A fitted model's guesses for known or invented materials (not first-principles results).

We ran ML-r2SCAN on Sr2NdAlO5 (space group P21) (at 300 K) and found that its median speed (heat carriers) is 2.29 km/s.
We ran ML-r2SCAN on BaCa2Th2TiTe6O3 (space group P1) (at 300 K) and found that its median speed (heat carriers) is 1.68 km/s.
When HgCdTe2 (space group Pna21) (at 300 K) is calculated with ML-r²SCAN+rVV10, the median speed (heat carriers) is 1.213 km/s.
When Ca₃ZnMnO₆ (space group R-3c) (T/K = 300) is calculated with ML-r²SCAN+U, the median speed (heat carriers) is 3.77 km/s.
We ran ML-r2SCAN on Sr₄O₃F₂ (space group C2/m) (T/K = 300) and found that its median speed (heat carriers) is 2.57 km/s.
We ran ML-r2SCAN on LiAgGe₂Cl₆ (space group Pa-3) (T/K = 300) and found that its median speed (heat carriers) is 1.42 km/s.
When Ba₂GaPS₅ (space group Pnma) (T/K = 300) is calculated with ML-r²SCAN+rVV10, the median speed (heat carriers) is 2.00 km/s.
We ran ML-r²SCAN+U on SbPO4 (space group P21/c) (at 300 K) and found that its median speed (heat carriers) is 2.17 km/s.
When Cs₃Ni₂F₇ (space group I4/mmm) (T/K = 300) is calculated with ML-r²SCAN+U, the median speed (heat carriers) is 1.93 km/s.
We ran ML-r2SCAN on BaSn(VO₄)₂ (space group Cmcm) (T/K = 300) and found that its median speed (heat carriers) is 2.14 km/s.
We ran ML-r2SCAN on Ca2OCl2 (space group P-3m1) (at 300 K) and found that its median speed (heat carriers) is 2.94 km/s.
When BaSr6CaGe2N8 (space group Pna21) (at 300 K) is calculated with ML-r2SCAN, the median speed (heat carriers) is 2.40 km/s.